Machine-learning estimates, not calculations

Within surrogate r²SCAN+rVV10, ZrRu (100)/WC (10-10) is found to have a work of separation of 5.2 J/m².
Pbcn Mo2C(101) on P-3m1 ThCu2P2(10-11) was studied in surrogate r²SCAN+rVV10 (remark: this method failed a lab check: work of separation), where its work of separation equals 3.02 J/m².
Within surrogate r²SCAN+rVV10, Mo2C (010)/CaMg2Sb2 (0001) (remark: this method failed a lab check: work of separation) is found to have a work of separation of 2.11 J/m².
Bi2GeO5 (100)/La2Si2O7 (011) was studied in surrogate r²SCAN+rVV10, where its work of separation equals 0.85 J/m².
P63mc PbI2(0001) on F-43m ZnS(110) was studied in surrogate r²SCAN+rVV10, where its work of separation equals 0.21 J/m².
Within surrogate r²SCAN+rVV10, C2/c LaNbO4(110) on P-3m1 CaZn2P2(0001) is found to have a work of separation of 0.84 J/m².
Within surrogate r²SCAN+rVV10, InGaP2 (112) [zincblende (110)]/cubic PbTiO3 (110) is found to have a work of separation of 1.37 J/m².
Within surrogate r²SCAN+rVV10, ScGe (111)/MgF2 (110) (remark: this method failed a lab check: work of separation) is found to have a work of separation of 0.59 J/m².